compound  symmetry  system  functional  remark  result
Pd3Sn/diamond (001) Schottky contact  -  -  ML-r2SCAN with HSE06 band edges  this method failed a lab check  electron barrier 4.38 eV
PbGe0.75Hf0.25O3/SrTi0.75Zr0.25O3 heterojunction, strained to LSAT (001)  -  -  an ML model of a dielectric-dependent hybrid + SOC  this method failed a lab check  electron barrier from the first layer into the second -0.22 eV
Ca4MgAl10C10  P3m1  -  ML-HSE06  -  predicted band gap 1.30 eV
CaGePoO  P4/nmm  -  ML-r2SCAN+rVV10  -  energy of formation -1.54 eV per atom
AgBiSe2 (silver bismuth selenide)  R-3m  (0001) surface plane  ML-r2SCAN+rVV10  -  ionization potential 4.90 eV
rutile-type ZnF2 (100)–Ir (001) interface  -  -  ML-r2SCAN+rVV10 with HSE06 band edges  -  electron barrier 2.39 eV
Be4Bi3P2Rh3S7  P3m1  (11-20) surface  ML-r2SCAN+rVV10  -  work function 4.70 eV
La3Ni2RhPt6  R-3m  -  ML-r2SCAN  -  energy of formation -0.89 eV per atom
NbVO5  P-6c2  neutral vanadium monovacancy, V-rich  ML-r2SCAN  -  defect formation energy 12.29 eV
Al(111) on Y2O3(110) (bixbyite structure)  -  -  ML-r2SCAN+rVV10  this method failed a lab check  work of separation 1.22 J/m²
Zn2La2Cr3NbO12(0 0 1) surface  C2/m  -  ML-r2SCAN+U  -  surface energy 1.44 J/m²
Y5SnTe4  I4/m  -  ML-r2SCAN  -  shear modulus 32.9 GPa